Estimated by a model fitted to DFT

The F_i-Ni_i complex in 4H-SiC was studied in ML-HSE06 (remark: shallow levels aren't counted), where its +2/+1 level, VBM-referenced equals 0.26 eV. Within ML-estimated HSE06, the N_O-Cu_i complex in Hf0.5Zr0.5O2 in hafnia's polar orthorhombic form, with Hf and Zr in alternate (001) planes is found to have a binding energy (positive if they attract) (between neutral defects) of 3.8 eV. Within ML-predicted r2SCAN, the 0 state of Bi(i) in silicon is found to have a migration barrier of 1.21 eV. A Be atom at an interstitial site paired with a N interstitial in wurtzite GaN was studied in ML-predicted HSE06, where its binding energy (positive if they attract) (Be_i(+2) + N_i(+1) → Be_i–N_i(+3)) equals -0.85 eV. Sn at a site normally held by Ga and one Ta atom in place of a host Ga atom side by side in β-Ga2O3 was studied in ML-predicted HSE06, where its binding energy (attraction positive) for Sn_Ga(+1) + Ta_Ga(+1) → Sn_Ga–Ta_Ga(+2) equals -0.35 eV. Within ML-predicted HSE06, the Be_Mg-Li_Mg pair in MgO (Fm-3m) is found to have a binding energy (attraction positive) for Be_Mg(0) + Li_Mg(-1) → Be_Mg–Li_Mg(-1) of 0.24 eV. The first-neighbour pair formed by Hf at a site normally held by Y and one Cl atom in place of a host O atom in cubic Y2O3 (Ia-3) was studied in ML-predicted HSE06, where its stabilization energy of the pair in Cl_O(+3) + Hf_Y(+1) → Cl_O–Hf_Y(+4) equals -0.59 eV. The Cl_As-P_As pair in zinc-blende AlAs (F-43m) was studied in ML-estimated HSE06 (remark: shallow levels aren't counted), where its energy of the +2/+1 transition above the valence band top equals 1.31 eV. The H_i-Li_i pair in monoclinic HfO2 was studied in ML-estimated HSE06 (remark: shallow levels aren't counted), where its E(0/-2) − E_VBM equals 5.69 eV. Si hopping via vacancies in ZnO (P63mc) (wurtzite, on O's site, paired with a vacancy of O, charge 0) was studied in estimated HSE06, where its migration barrier equals 2.2 eV. Within ML-estimated HSE06, Nb_Cd + V_Cd complex carrying total charge -1 in CdTe (zinc-blende) is found to have a migration barrier of 1.47 eV. Within ML-estimated HSE06, the F_O-Li_Si pair in Si2N2O (Cmc21) (remark: shallow levels aren't counted) is found to have a -1/-2 charge-state transition energy above the VBM of 2.23 eV.